| Compound | Space group | System | Functional | Remark | Result |
|---|---|---|---|---|---|
| glassy Ge18As20S62 | - | - | ML-r2SCAN+D3 | a learned potential made the glass | ΔEf -0.18 eV per atom |
| amorphous SiO2/HfO2 gate stack with 50% Ba–50% Be oxide dipole layer | - | - | ML-r2SCAN | a learned potential made the glass; this method failed a lab check; the HfO2 is largely crystalline | ΔVT -0.830 V |
| orthorhombic manganese nickel antimonide (Mn2NiSb) | #31 | - | ML-r2SCAN | - | predicted bandgap energy 0.00 eV |
| monoclinic Ge2 Hf1 O8 Th1 | #15 | - | ML-r2SCAN | - | formation enthalpy -2.90 eV per atom |
| glassy 51GeO2–38SiO2–11TiO2 (mol%) | - | - | ML-r2SCAN+rVV10 | a learned potential made the glass | E-modulus 51.4 GPa |
| MgRh2Ru2 | Cccm | - | ML-r2SCAN | - | bulk modulus K 216 GPa |
| Ac3Ho2Te3As5S2 | P-1 | - | ML-r2SCAN | - | bulk modulus K 59 GPa |
| glassy 46Bi2O3–54SiO2 (mol%) | - | - | ML-r2SCAN+rVV10 | a learned potential made the glass | energy of formation -2.01 eV per atom |
| cubic zinc rhodium oxide (ZnRh2O4) | #227 | Pt_{Zn} defect, at the allowed chemical potentials that minimize its formation energy | ML-r2SCAN with HSE06 band edges | further charges may be stable | defect formation energy with EF halfway between the VBM and CBM 1.78 eV |
| rhombohedral ordered SnSe0.5S0.5 | #166 | - | ML-r2SCAN+rVV10 | - | bulk modulus K 59 GPa |
| monoclinic B2 Mn1 O4 | #15 | - | ML-r2SCAN0 | - | static dielectric constant κ 9.1 |
| monoclinic strontium hafnium tantalum oxide (Sr3HfTa4O15) | #7 | - | ML-r2SCAN+rVV10 | - | formation enthalpy -3.42 eV per atom |
| tetragonal magnesium beryllium oxide (MgBe2O3) | #119 | - | ML-r2SCAN | - | r2SCAN high-frequency relative permittivity 2.95 |
| cubic tricobalt tetraselenide (Co3Se4) | #227 | V_{Se} defect, at the allowed chemical potentials that minimize its formation energy | ML-r2SCAN+rVV10 with HSE06 band edges | further charges may be stable | defect formation energy with EF halfway between the VBM and CBM 2.23 eV |
| InAs/In0.5Al0.5As0.6875Sb0.3125 heterojunction on InP(001) | - | - | ML-HSE06+SOC | this method failed a lab check | Ev(first layer) - Ev(second layer) -0.05 eV |
| β-gallia-structured Ga2O3(100)–Ni(111) interface | - | - | ML-r2SCAN+rVV10 with HSE06 band edges | - | Schottky barrier to the conduction band 0.59 eV |
| AlN(10-10)–Ba interface | - | - | ML-r2SCAN | - | interfacial energy γ 1.61 J/m^2 |
| orthorhombic strontium indium oxide (Sr2In2O5) | #46 | - | ML-r2SCAN | - | CBM effective mass 0.32 m0 |
| hexagonal hafnium (Hf) | #194 | dilute Ge solute | ML-r2SCAN | - | ΔH_sol (elemental solute reference) -0.63 eV |
| GaSb(100)–NbB interface | - | - | ML-r2SCAN with HSE06 band edges | this method failed a lab check | Schottky barrier to the conduction band 0.46 eV |
| monoclinic Ba1 Cu3 O5 Sb1 | #15 | V_{O} (q = 0) defect, O-rich conditions | ML-r2SCAN | - | formation energy E_f 2.98 eV |
| monoclinic As2 Ir1 P2 Rh1 | #4 | - | ML-r2SCAN+D4 | - | formation enthalpy -0.66 eV per atom |
| BaSe2S | Cmm2 | (010) surface | ML-r2SCAN+rVV10 | - | γ_surf 0.48 J/m^2 |
| glassy Ge40In22Se38 | - | - | ML-r2SCAN+rVV10 | a learned potential made the glass | gravimetric density 5.37 g/cc |